Surrogate-model predictions

Within ML-estimated r²SCAN+rVV10, tetragonal FePt(001) grown on hexagonal HfB<sub>2</sub>(11-20) is found to have an interfacial work of separation of 4.6 J/m². the MoB<sub>2</sub>(01−12)–Co(0001) interface was studied in ML-estimated r²SCAN+rVV10 (remark: this method has passed no lab check, and failed one on pairs that react), where its interfacial work of separation equals 3.7 J/m². the TaB(101)–Sn(100) interface was studied in ML-estimated r²SCAN+rVV10 (remark: this method has passed no lab check, and failed one on pairs that react), where its interfacial work of separation equals 2.2 J/m². hexagonal Nb<sub>2</sub>AlC(0001) grown on hexagonal ZrB<sub>2</sub>(10-11) was studied in ML-estimated r²SCAN+rVV10, where its interfacial work of separation equals 4.4 J/m². Within ML-estimated r²SCAN+rVV10, palmierite-type Ba<sub>3</sub>V<sub>2</sub>O<sub>8</sub>(0001) grown on rhombohedral La<sub>4</sub>Ti<sub>3</sub>O<sub>12</sub>(0001) is found to have an interfacial work of separation of 1.5 J/m². P-6m2 WC(10-10) on Fd-3m Bi2Ru2O7(100) was studied in ML-estimated r²SCAN+rVV10, where its interfacial work of separation equals 1.6 J/m². Within ML-estimated r²SCAN+rVV10, cubic CuCl(110) grown on TiO<sub>2</sub>(101) [I4<sub>1</sub>/amd] is found to have an interfacial work of separation of 0.7 J/m². Within ML-estimated r²SCAN+rVV10, Be(0001) on GeO2(0001) (quartz structure) (remark: this method failed a lab check: a work of adhesion's change between two substrates) is found to have an interfacial work of separation of 0.3 J/m². Within ML-estimated r²SCAN+rVV10, monoclinic Ir<sub>4</sub>Si<sub>5</sub>(001) grown on tetragonal YB<sub>4</sub>(100) is found to have an interfacial work of separation of 2.9 J/m². Within ML-estimated r²SCAN+rVV10, hexagonal Co(10-10) grown on rhombohedral Ni<sub>3</sub>Se<sub>2</sub>(10-11) is found to have an interfacial work of separation of 2.3 J/m². tetragonal NbTe<sub>4</sub>(100) grown on tetragonal Ta<sub>2</sub>Se(001) was studied in ML-estimated r²SCAN+rVV10, where its interfacial work of separation equals 0.4 J/m². Within ML-estimated r²SCAN+rVV10, rhombohedral CuRhO<sub>2</sub>(10-14) grown on tetragonal Bi<sub>2</sub>O<sub>2</sub>Se(112) is found to have an interfacial work of separation of 1 J/m².